Approximate values from a learned model for materials that may not exist (not calculations):

ML-r2SCAN+rVV10 on a learned potential's paths run on monoclinic Cr₅CsSe₈ (C2/m), vacancy-mediated Cs self-diffusion, ion charge: 2, path: the easiest finished: migration barrier = 1.2 eV
ML-r2SCAN with HSE06 band edges run on olivine-type Ca₂SiS₄, Al_Si, at the defect's most favorable μ limit (remark: further charges may be stable) finished: formation energy with Fermi level in mid gap = -0.1 eV
ML-r2SCAN with HSE06's shift run on (HfO₂)₀.₇₉₂(MgO)₀.₁₉₃(Y₂O₃)₀.₀₁₅ glass (remark: a learned potential made the glass; this method failed a lab check) finished: estimated Tauc gap = 5.5 eV
ML-DFT-r2SCAN run on tetragonal V₂GaSbAu₂ (I4/mmm) finished: shear modulus = 35 GPa
ML-DFT-r2SCAN run on largely disordered Mg₃La/HfO₂ (remark: a learned potential made the glass) finished: unrelaxed work of separation = 2.6 J/m²
ML-DFT-HSE06 run on rhombohedral Al₃YC₃ (R3m) finished: estimated band gap = 0.9 eV
ML-DFT-r2SCAN run on CaNa2P2 (P63/mmc), (10-13) surface finished: ionization energy = 2.4 eV
ML-r2SCAN and r2SCAN+rVV10 run on tetragonal ordered Hg₀.₆₂₅Zn₀.₃₇₅S (I-4m2) finished: static dielectric constant = 16
ML-DFT-r2SCAN run on Ni₅₉Ge₁₁B₃₀ glass (remark: a learned potential made the glass) finished: formation energy = -0.1 eV/atom
ML-r2SCAN with HSE06 band edges run on NiMoO4 (C2/m), Zn on Ni's site, in the growth that favours it most (remark: further charges may be stable) finished: formation energy with Fermi level in mid gap = 0.5 eV
ML-r2SCAN with hybrid band edges run on amorphous ErLaO3 on monolayer WS2 (remark: a learned potential made the glass; this method failed a lab check; 4f levels left out) finished: electron barrier = 3.3 eV
ML-DFT-HSE06 run on monoclinic Ta₄Bi₅NaO₁₈ (Cm) finished: estimated band gap = 4.1 eV
ML-r2SCAN+rVV10 with HSE06 band edges run on Mg (10-10) [P6₃/mmc]/Ca₂SnO₄ (101) [Pbam] Schottky contact (remark: this method failed a lab check) finished: electron barrier = 0.4 eV
ML-HSE06 with spin-orbit coupling where it matters run on triclinic Ag₂Ga₂Al₂TeSe₆ (P-1) finished: electron effective mass = 0.20 electron masses
ML-r2SCAN+rVV10 run on NbPdS3 (C2/m) finished: plasma frequency = 2.0 eV
ML-DFT-r2SCAN run on BaSi₆ contact to Si (110), with interfacial Bi finished: interface energy = 0.5 J/m²
ML-DFT-r2SCAN run on RhTiP (Pnma), (101) surface finished: surface energy = 2.1 J/m²
ML-DFT-r2SCAN run on MgMn3ZnAl (Cmcm) finished: plasma frequency = 2.8 eV
ML-r2SCAN with HSE06 band edges run on MgSO3 (P21/c), interstitial S, in the growth that favours it most (remark: further charges may be stable) finished: formation energy with Fermi level in mid gap = 4.9 eV
ML-DFT-r2SCAN run on cubic Ga₂Zr₃N (P4₁32), neutral Vac_Ga, Ga-rich growth conditions finished: formation energy = 2.5 eV
ML-DFT-r2SCAN run on orthorhombic Al₂Na₂Sb₂O₉ (Pbam) (remark: without LO-TO splitting) finished: highest zone-center phonon = 868 cm⁻¹
ML-r2SCAN and HSE06 run on hexagonal GaMnNd₃Se₇ (P6₃) finished: electronic permittivity = 7.5
ML-r2SCAN+rVV10 run on Ca₃SnO (110) [Pm-3m] on BaSnO₃ (100) [Pm-3m] (remark: this method failed a lab check) finished: work of separation = 2.2 J/m²
ML-DFT-HSE06 run on triclinic CrBaP₂O₇ (P-1), (101) facet, from the bulk band edges finished: ionization energy = 5.1 eV
ML-DFT-r2SCAN run on Ti4Mn3Ru (P4/mmm) finished: formation energy = -0.3 eV per atom
ML-DFT-r2SCAN run on orthorhombic MoTi₃N₅ (Amm2), (001) facet finished: work function = 3.8 eV
ML-HSE06 + SOC run on GaAs₀.₃₁₂₅P₀.₆₈₇₅/Zn₀.₈₇₅Mg₀.₁₂₅S heterojunction (substrate: GaAs(001)) (remark: this method failed a lab check) finished: hole barrier from the first layer into the second = 1.3 eV
ML-DFT-r2SCAN run on cubic Sc₂NiS₄ (Fd-3m), (111) facet, from the bulk band edges finished: ionization energy = 4.8 eV
ML-r2SCAN+rVV10 run on trigonal ThLi₄Te₄ (P-3m1) finished: shear modulus = 11 GPa
ML-r2SCAN with HSE06 band edges run on V2C on CdTe(110) (remark: this method failed a lab check) finished: electron barrier = -0.1 eV
ML-r2SCAN with HSE06 band edges run on monoclinic Ta₂Ca₄O₉ (P2₁/c), Li_Ca (remark: further charges may be stable) finished: transition level above valence band (0/-1) = 1.2 eV
ML-r2SCAN+rVV10 run on amorphous Ge58Si23Al19 oxide (remark: a learned potential made the glass) finished: density = 3.2 g/cm³